Rough figures, taken from calculations and perturbed at random

Task: estimate the approximate HSE06 result for the C_O substitutional defect adjacent to Ta substituting for Hf in monoclinic HfO2.
Answer: +3/+2 level relative to the VBM 1.96 eV

Task: estimate the approximate HSE06 result for the nearest-neighbour configuration of As at a site normally held by N and Ca substituting for Ga in wurtzite GaN (remark: As_N–Ca_Ga can rearrange into a lower defect).
Answer: +2/+1 level, VBM-referenced 0.2 eV

Q: What does approximate HSE06 give for a complex of cadmium at a gallium site and a phosphorus vacancy in zinc-blende GaP?
A: The transition level above valence band (-1/-2) is 1.5 eV.

Q: What does approximate HSE06 give for Be on Al's site next to C on As's site in zinc-blende AlAs [F-43m] (remark: Be_Al–C_As(0) may not be converged)?
A: The 0/-1 level, VBM-referenced is 0.38 eV.

Task: estimate the approximate HSE06 result for a vacancy on the N sublattice adjacent to Zn occupying one Al site in wurtzite AlN (remark: at or just beyond a band edge in HSE06).
Answer: -2/-3 level relative to the VBM 6.2 eV

Q: What does approximate HSE06 give for Mg replacing a Zr atom next to N in place of one O atom in monoclinic ZrO2 [P21/c]?
A: The E(+3/+2) − E_VBM is 1.28 eV.

Task: estimate the approximate HSE06 result for Al on Sc's site next to a vacancy of O in cubic Sc2O3 [Ia-3].
Answer: ε(+1/0) referenced to the valence band edge 4.29 eV

Q: What does approximate HSE06 give for one C atom in an interstitial position paired with Sb at a site normally held by Si at nearest-neighbour distance in Si-I?
A: The ε(+2/+1) referenced to the valence band edge is 0 eV.

Task: estimate the approximate HSE06 result for a Si_Al substitution beside gallium replacing an aluminum atom in α-Al2O3 (remark: some electrons of Ga_Al–Si_Al(-3) may be the host's own).
Answer: transition level above valence band (-1/-3) 7.03 eV

Q: What does approximate HSE06 give for Mg on Hf's site next to Mg on Hf's site in HfZrO4 [Pc] (an ordered alloy) (remark: the host may rearrange around Mg_Hf–Mg_Hf(-2); Mg_Hf–Mg_Hf(-4) can rearrange into a lower defect; Mg_Hf–Mg_Hf(-4) may not be converged)?
A: The ε(-2/-4) − E_V is 1.92 eV.

Task: estimate the approximate HSE06 result for interstitial F in α-quartz SiO2 (remark: F_i(+1) can rearrange into a lower defect; F_i can rearrange into a lower defect).
Answer: (+1/0) level measured from the valence band maximum 1.09 eV

Task: estimate the approximate HSE06 result for a vacant Ga site with a single Zn atom replacing Ga as its nearest neighbour in In0.5Ga0.5As, with In and Ga in alternate (001) planes (the real alloy is mostly random) (remark: Zn_Ga–v_Ga(-1) can rearrange into a lower defect; Zn_Ga–v_Ga(-2) is lower with its parts further apart; the host may rearrange around Zn_Ga–v_Ga(-2); Zn_Ga–v_Ga can rearrange into a lower defect).
Answer: thermodynamic -1/-2 level above the valence band 0.12 eV